Crystal, Symmetry, System, Theory, Heat-capacity-weighted relative anharmonic linewidth (% of phonon frequency)
Sr3Al3SbSi2O14, "P321, no. 150", 300 K, ML-r2SCAN meta-GGA, 1.91
CrVIrO6, "P63/m, no. 176", 300 K, ML-r2SCAN+U, 1.24